Estimated by a model fitted to DFT

Calculations on I41/amd Sn(110) on Pmmn RuB2(001) with ML-predicted r2SCAN+rVV10 yield a separation work of 2.5 J/m^2.